Neural-network predictions for known or invented materials.

| compound | symmetry | case | method | remark | result |
|---|---|---|---|---|---|
| Bi₂PtO₆ (bismuth platinum oxide) | Pc | - | ML-r2SCAN+U | without LO-TO splitting | top zone-centre optical mode 667 cm⁻¹ |
| Cr (110) on HfGeO₄ (112) | - | - | ML-r2SCAN+rVV10 with HSE06 band edges | - | Schottky barrier Φn 2.24 eV |
| CaYAuTe₃ (calcium yttrium gold telluride) | Pnma | - | ML-r2SCAN+rVV10 | - | estimated band gap Eg 0.89 eV |
| junction between BaZrO₃ and Pb₀.₅Sr₀.₅HfO₃, coherently strained to (001)-oriented PbSnO₃ | - | - | an ML model of a dielectric-dependent hybrid + spin-orbit coupling | this method failed a lab check | electron barrier from BaZrO₃ into Sr₀.₅Pb₀.₅HfO₃ 0.12 eV |
| Fe₄Ir₇Si₆ (iron iridium silicide) | I4₁/amd | - | ML-r2SCAN meta-GGA | - | resistivity ρ at 300 K 70 uOhm cm |
| P-4m2 CdZnTe₂ (112) [zincblende (110)]/Pm-3m ScF₃ (110) interface | - | - | ML-r2SCAN+rVV10 | this method failed a lab check | ideal work of separation 0.50 J m⁻² |
| CuSn2O3 | P-1 | - | ML-r2SCAN meta-GGA | without LO-TO splitting | top zone-centre optical mode 619 cm⁻¹ |
| La₂MoO₆ (lanthanum molybdenum oxide) | P4₂/mnm | V_Mo center | ML-HSE06 hybrid DFT | further charges may be stable | (0/1+) CTL above the VBM 1.48 eV |
| TlAg₂Ga₃Al₄Se₁₂ | P2₁ | - | ML-r2SCAN meta-GGA | - | modulus of rigidity (G) 16.6 GPa |
| BaCu3SbO5 | C2/m | - | ML-r2SCAN+U and HSE06 | - | high-frequency dielectric constant ε∞ 4.29 |
| YLuO3/PbHfO3 on SrTiO3(001) | - | - | an ML model of a dielectric-dependent hybrid + spin-orbit coupling | this method failed a lab check | electron barrier from YLuO₃ into PbHfO₃ -3.10 eV |
| ScAs/4H-SiC (0001) | - | - | ML-r2SCAN meta-GGA | - | areal energy density of the interface 2.02 J m⁻² |
| SnBi₂Mo₂O₁₀ (tin bismuth molybdenum oxide) | Pnna | - | ML-r2SCAN meta-GGA | - | mean κ_lat at 300 K with no phonon–isotope scattering (r2SCAN phonon BTE) 1.40 W/(m K) |
| Cu₄Hf₇S₁₆ (copper hafnium sulfide) | R-3m | Ni_S center | ML-r2SCAN+rVV10 with HSE06 band edges | further charges may be stable | (1-/0) CTL above the VBM 1.06 eV |
| junction between Ag₀.₅K₀.₅SbO₃ and PbTiO₃, coherently strained to (001)-oriented SrTiO₃ | - | - | an ML model of a dielectric-dependent hybrid + spin-orbit coupling | this method failed a lab check | hole barrier from K₀.₅Ag₀.₅SbO₃ into PbTiO₃ -0.71 eV |
| Co₃In₂Si₃ (cobalt indium silicide) | P-1 | (010) face | ML-r2SCAN meta-GGA | - | work function φ 4.46 eV |
| Ga₂S₃ (gallium sulfide) | Im-3m | - | ML-r2SCAN meta-GGA | - | bulk modulus B0 67 GPa |
| amorphous Al56Fe21Si15Ge8 oxide | - | - | ML-r2SCAN with HSE06's shift | a learned potential made the glass; this method failed a lab check | estimated optical gap E_opt from Tauc extrapolation 4.43 eV |
| SrCa₅YBi₂AlO₆ | Cmcm | - | ML-r2SCAN meta-GGA | - | modulus of rigidity (G) 39.5 GPa |
| junction between AlAs and Hg₀.₂₅Zn₀.₄₃₇₅Cd₀.₃₁₂₅S, coherently strained to (110)-oriented GaAs | - | - | ML-HSE06 + spin-orbit coupling | this method failed a lab check | hole barrier from AlAs into Hg₀.₂₅Zn₀.₄₃₇₅Cd₀.₃₁₂₅S 0.83 eV |
| Li₂BiSbO₆(111) surface | P2/c | - | ML-r2SCAN meta-GGA | - | surface formation energy 1.01 J m⁻² |
| intermetallic Sr₄Y₂ZnNi | P-1 | - | ML-r2SCAN, quasi-harmonic to first order | - | direction-averaged linear expansion coefficient αL(300 K) computed with the r2SCAN functional 15.8 ppm/°C |
| CaAg₂TiF₈ (calcium silver titanium fluoride) | P2/m | - | ML-r2SCAN meta-GGA | - | estimated band gap Eg 1.87 eV |
| ordered PaSb₀.₅As₀.₅ | R-3m | - | ML-r2SCAN+rVV10 | - | estimated band gap Eg 0.00 eV |